Q: What does ML-r²SCAN+rVV10 give for TiN(001) deposited on rock salt-structured CaO(110) (remark: this method failed a lab check)?
A: The work of interfacial separation per unit area is 1.27 J/m^2.

Task: estimate the ML-r²SCAN+rVV10 result for TiAl(101) deposited on zabuyelite-structured Li2CO3(001) (remark: this method failed a lab check).
Answer: work of interfacial separation per unit area 0.47 J/m^2

Task: estimate the ML-r²SCAN+rVV10 result for Pb(001) deposited on X1 oxyorthosilicate-structured La2SiO5(−101) (remark: this method failed a lab check).
Answer: work of interfacial separation per unit area 0.45 J/m^2

Q: What does ML-r²SCAN+rVV10 give for TiN(001) deposited on Sr-terminated cubic perovskite-structured SrVO3(001) (remark: this method failed a lab check)?
A: The work of interfacial separation per unit area is 0.86 J/m^2.

Q: What does ML-r²SCAN+rVV10 give for Ir(001) on Si-ended Mo5Si3(110) (W5Si3 structure) (remark: this method failed a lab check)?
A: The work of interfacial separation per unit area is 4.99 J/m^2.

Q: What does ML-r²SCAN+rVV10 give for Al3Sc(111) deposited on Mo-terminated cubic perovskite-structured SrMoO3(001) (remark: this method failed a lab check)?
A: The work of interfacial separation per unit area is 2.12 J/m^2.

Task: estimate the ML-r²SCAN+rVV10 result for Pb(111) deposited on ζ-Fe2N-structured V2C(111) (remark: this method failed a lab check).
Answer: work of interfacial separation per unit area 2.02 J/m^2

Task: estimate the ML-r²SCAN+rVV10 result for Al3Sc(111) on Nb2C(01−11) (anti-CdI2 structure) (remark: this method failed a lab check).
Answer: work of interfacial separation per unit area 3.05 J/m^2

Q: What does ML-r²SCAN+rVV10 give for TiAl(101) deposited on SiO2(111) (α-cristobalite type) (remark: this method failed a lab check)?
A: The work of interfacial separation per unit area is 1.14 J/m^2.

Q: What does ML-r²SCAN+rVV10 give for Al(111) deposited on anti-CdI2-structured Nb2C(01−11) (remark: this method failed a lab check)?
A: The work of interfacial separation per unit area is 3.11 J/m^2.

Q: What does ML-r²SCAN+rVV10 give for Os(0001) on ZrSi2(001) (C49 structure) (remark: this method failed a lab check)?
A: The work of interfacial separation per unit area is 4.34 J/m^2.

Q: What does ML-r²SCAN+rVV10 give for RuAl(110) deposited on GeO2(110) (rutile type) (remark: this method failed a lab check)?
A: The work of interfacial separation per unit area is 1.60 J/m^2.

Q: What does ML-r²SCAN+rVV10 give for Hf(0001) on Ta2Si(112) (CuAl2 structure) (remark: this method failed a lab check)?
A: The work of interfacial separation per unit area is 4.14 J/m^2.

Task: estimate the ML-r²SCAN+rVV10 result for Ce(001) deposited on B-terminated aluminium diboride-structured AlB2(10−14) (remark: this method failed a lab check).
Answer: work of interfacial separation per unit area 3.09 J/m^2

Q: What does ML-r²SCAN+rVV10 give for Al(111) deposited on Sr-terminated cubic perovskite-structured SrMoO3(001) (remark: this method failed a lab check)?
A: The work of interfacial separation per unit area is 1.12 J/m^2.

Task: estimate the ML-r²SCAN+rVV10 result for Re(0001) on Na2O(110) (antifluorite structure) (remark: this method failed a lab check).
Answer: work of interfacial separation per unit area 1.34 J/m^2

Task: estimate the ML-r²SCAN+rVV10 result for Fe(110) on B-ended MgB2(10−14) (aluminium diboride structure) (remark: this method failed a lab check).
Answer: work of interfacial separation per unit area 3.30 J/m^2

Q: What does ML-r²SCAN+rVV10 give for Cu(001) on NaTaO3(010) (orthorhombic perovskite structure) (remark: this method failed a lab check)?
A: The work of interfacial separation per unit area is 0.65 J/m^2.

Q: What does ML-r²SCAN+rVV10 give for Pt(111) deposited on β-NaFeO2-structured LiGaO2(010) (remark: this method failed a lab check)?
A: The work of interfacial separation per unit area is 1.46 J/m^2.

Q: What does ML-r²SCAN+rVV10 give for Nb(110) on N-ended TaN(10−12) (tungsten carbide structure) (remark: this method failed a lab check)?
A: The work of interfacial separation per unit area is 4.01 J/m^2.

Q: What does ML-r²SCAN+rVV10 give for Na(110) on B-ended ZrB2(0001) (aluminium diboride structure) (remark: this method failed a lab check)?
A: The work of interfacial separation per unit area is 2.49 J/m^2.

Task: estimate the ML-r²SCAN+rVV10 result for Fe(110) deposited on CrB-structured NbB(111) (remark: this method failed a lab check).
Answer: work of interfacial separation per unit area 4.60 J/m^2

Task: estimate the ML-r²SCAN+rVV10 result for Cu(111) deposited on zircon-structured HfSiO4(101) (remark: this method failed a lab check).
Answer: work of interfacial separation per unit area 1.09 J/m^2

Q: What does ML-r²SCAN+rVV10 give for Bi(0001) on CoSi2(111) (fluorite structure) (remark: this method failed a lab check)?
A: The work of interfacial separation per unit area is 0.97 J/m^2.